Rough figures, taken from calculations and perturbed at random.

The approximate r2SCAN functional places the impurity energy in bulk Si$_{0.75}$Ge$_{0.25}$ relative to bulk silicon for Na_i at the Si$_{0.75}$Ge$_{0.25}$/Si(001) heterointerface (1.69×10¹⁴ per cm²) (remark: the alloy is an ordered stand-in) at about -0.20 eV.
Within the approximate HSE06 approximation, the binding energy of the complex for neutral pair from neutral constituents (positive means attraction) for a Mg–Be defect pair (Mg$_{Ga}$–Be$_{Ga}$) in beta-Ga$_{2}$O$_{3}$ takes the value 0.6 eV.
Estimated binding energy of the complex for (F$_{O}$-Si$_{Y}$) (q = 0) formed from F$_{O}$ (q = +1) + Si$_{Y}$ (q = -1) (positive means attraction) for a Si–F defect pair (Si$_{Y}$–F$_{O}$) in cubic Y$_{2}$O$_{3}$ (Ia-3, cubic) (approximate HSE06): about 1.21 eV.
The valence band lineup (AlPO$_{4}$ measured from HfS$_{2}$) for AlPO$_{4}$ (0001) (P3$_{1}$21) on HfS$_{2}$ (0001) (P-3m1), according to approximate r2SCAN+rVV10 with HSE06 band edges, is about -0.85 eV.
Entry for a sulfur divacancy (Va$_{S}$–Va$_{S}$) in zinc-blende ZnS: approximate r2SCAN binding energy of the complex for (Va$_{S}$-Va$_{S}$) (q = 0) formed from Va$_{S}$ (q = 0) + Va$_{S}$ (q = 0) (positive means attraction) = 0.37 eV.
Density functional theory with approximate HSE06 puts the E$_{CBM}$ - E(0/+2) for a H–Sb defect pair (H$_{i}$–Sb$_{Si}$) in zinc-blende Si$_{0.5}$Ge$_{0.5}$ (an ordered alloy) (remark: Sb_Si–H_i(0) can rearrange into a lower defect; Sb_Si–H_i can rearrange into a lower defect) at about 1.13 eV.
Method: approximate HSE06; property: E$_{CBM}$ - E(-1/0); structure: a N–In defect pair (N$_{O}$–In$_{Sn}$) in romarchite (SnO); value: 0.64 eV.
